Estimated by a model fitted to DFT

ML-estimated r2SCAN+rVV10 gives Pbam Bi2Al4O9(001) on R-3m NaHoS2(10-14) a work of separation of 0.59 J/m². ML-estimated r2SCAN+rVV10 predicts that a Pt(111) coating on CaSnO3(001) (remark: this method failed a lab check: a work of adhesion's change between two substrates) has a work of separation of 1.64 J/m².